Estimates for ideal, clean interfaces

According to ML-r2SCAN+rVV10, a P-3m1 Sb2Te (0001)/P63/mcm Y5Ge3 (0001) junction has a work of separation of 2.28 J/m².

At the ML-r2SCAN+rVV10 level, an Amm2 BaTiO3 (100)/Cmce Ba2PdF6 (100) junction shows a work of separation of 1.54 J/m².

According to ML-r2SCAN+rVV10, Fdd2 PtF4(100) on P-3m1 MgI2(0001) has a work of separation of 0.25 J/m².

According to ML-r2SCAN+rVV10, a P-421c Pd4S (001)/Im-3m Na (110) junction has a work of separation of 1.94 J/m².

According to ML-r2SCAN+rVV10, Ni(111) on Ta2Si(101) (CuAl2 structure) (remark: this method has passed no lab check, and failed one on pairs that react) has a work of separation of 4.44 J/m².

At the ML-r2SCAN+rVV10 level, an I4/mmm NbPd3 (101)/Fm-3m SrTe (100) junction (remark: this method failed a lab check: work of separation) shows a work of separation of 1.4 J/m².

According to ML-r2SCAN+rVV10, a Pm-3m FeCo (110)/P63/m Nb3S4 (10-10) junction has a work of separation of 2.06 J/m².

At the ML-r2SCAN+rVV10 level, a P-1 Mg2V2O7 (001)/F-43m AlSb (110) junction shows a work of separation of 0.74 J/m².

According to ML-r2SCAN+rVV10, Im-3m Mo(110) on Pnma IrSi(101) has a work of separation of 4.48 J/m².

According to ML-r2SCAN+rVV10, an I41/amd MoB (001)/Im-3m Fe (100) junction has a work of separation of 4.91 J/m².

At the ML-r2SCAN+rVV10 level, P63mc AlN(0001)A on R-3m RbHoO2(0001) shows a work of separation of 0.53 J/m².

According to ML-r2SCAN+rVV10, an Im-3m Mo (111)/P4/nmm TaMoN (001) junction has a work of separation of 2.52 J/m².

According to ML-r2SCAN+rVV10, P42/mnm TaO2(100) on P-6m2 LiPd(10-10) has a work of separation of 1.17 J/m².

According to ML-r2SCAN+rVV10, an I41/amd Sn (100)/Fddd SrN6 (001) junction (remark: this method failed a lab check: work of separation) has a work of separation of 0.28 J/m².

At the ML-r2SCAN+rVV10 level, a Pm-3m VIr3 (111)/Pm-3m YbHg (111) junction shows a work of separation of 2.86 J/m².

At the ML-r2SCAN+rVV10 level, Pnma IrGe(011) on I41/amd TiO2(101) (remark: this method failed a lab check: work of separation) shows a work of separation of 0.87 J/m².

According to ML-r2SCAN+rVV10, a P63/mmc Ti2AlC (0001)/I41/a BaWO4 (101) junction (remark: this method failed a lab check: work of separation) has a work of separation of 1.47 J/m².

According to ML-r2SCAN+rVV10, a Pm-3m ZrIr3 (100)/P21/c SrNb2O6 (011) junction (remark: this method failed a lab check: work of separation) has a work of separation of 1.08 J/m².

According to ML-r2SCAN+rVV10, a La (111) coating on rhenium diboride-type ReB2 (11−20) (remark: this method has passed no lab check, and failed one on pairs that react) has a work of separation of 3.58 J/m².

At the ML-r2SCAN+rVV10 level, a Pm-3m TmTl (110)/Fd-3m YNi2 (110) junction shows a work of separation of 2.95 J/m².

According to ML-r2SCAN+rVV10, C2/m Pt3Si(10-1) on Fm-3m Ag(111) has a work of separation of 2.31 J/m².

At the ML-r2SCAN+rVV10 level, Fm-3m ZrC(100) on R-3 CaSnO3(10-14) (remark: this method failed a lab check: work of separation) shows a work of separation of 1.5 J/m².

According to ML-r2SCAN+rVV10, an I4/mcm Pt3Ge (112)/R-3m Sr2NBr (10-14) junction (remark: this method failed a lab check: work of separation) has a work of separation of 1.45 J/m².

According to ML-r2SCAN+rVV10, a Pmmn Cu3Al (100)/P42/mnm RuO2 (100) junction has a work of separation of 2.65 J/m².

At the ML-r2SCAN+rVV10 level, a P213 PdGa (110)/Fm-3m Co2FeAl (110) junction shows a work of separation of 3.49 J/m².

According to ML-r2SCAN+rVV10, a Fm-3m YSb (100)/I4/mmm Cs2HgO2 (001) junction (remark: this method failed a lab check: work of separation) has a work of separation of 0.29 J/m².

At the ML-r2SCAN+rVV10 level, a P4/nmm Ta2Se (001)/Fm-3m Cu (100) junction shows a work of separation of 1.09 J/m².

According to ML-r2SCAN+rVV10, a Pm-3m HoTl (110)/I4/mcm CoSn2 (101) junction has a work of separation of 1.81 J/m².

According to ML-r2SCAN+rVV10, a Nb (110) coating on W5Si3-type Mo5Si3 (101) (remark: this method has passed no lab check, and failed one on pairs that react) has a work of separation of 4.46 J/m².

At the ML-r2SCAN+rVV10 level, a Fm-3m YP (100)/C2/m Ni3Sn4 (001) junction shows a work of separation of 1.26 J/m².

According to ML-r2SCAN+rVV10, Cu3Au(111) on SiO2(101) (α-cristobalite structure) (remark: this method failed a lab check: a work of adhesion's change between two substrates) has a work of separation of 0.3 J/m².

At the ML-r2SCAN+rVV10 level, an I4/mcm Cr5B3 (001)/Fm-3m BaO (100) junction (remark: this method failed a lab check: work of separation) shows a work of separation of 1.5 J/m².